A fitted model's guesses for known or invented materials

According to ML-r2SCAN+rVV10, orthorhombic AuRbS2Zn [Cmme] has an electron effective mass of 0.42 electron masses.
According to ML-r2SCAN+rVV10, cubic SrZrO3(110) covered by orthorhombic Sr2Ge(001) (remark: this method failed a lab check) has a work of separation of 1.13 J/m².
According to ML-r2SCAN meta-GGA, a film of ZrRu2 on Si(110), with segregated Se has an interface energy of -0.32 J/m².
According to ML-r2SCAN meta-GGA, Al3Ge [Pm-3m] has a shear modulus of 14.1 GPa.
At the ML-r2SCAN meta-GGA level, AlW3N5 [Pmc21] shows an estimated band gap of 0.00 eV.
According to ML-r2SCAN meta-GGA, monoclinic Gd7O20Ti5 [Pm] (temperature: 300) has a mean lattice thermal conductivity with one isotope of each element at 300 K by the Boltzmann equation in r2SCAN of 3.4 W/(m K).
According to ML-r2SCAN with HSE06 band edges, a film of YAg on AlGaAs2(001) (remark: this method failed a lab check) has an electron barrier of 0.49 eV.
At the ML-r2SCAN meta-GGA level, Y3Ni2Zn9 [Immm] shows a shear modulus of 40.5 GPa.
According to ML-HSE06 with spin-orbit coupling, rhombohedral N2V3 [R-3c] has an estimated band gap of 0.00 eV.
At the ML model of a learned potential level, amorphous silicon indium oxide (In/(Si+In) = 0.42) shows a density of 3.37 g/cm³.
At the ML-r2SCAN+rVV10 level, Ru(0001)/MgF2(101) (remark: this method failed a lab check) shows a work of separation of 0.68 J/m².
At the ML-r2SCAN+rVV10 level, monoclinic Br4CaCd [C2/m] shows an electron effective mass of 0.42 electron masses.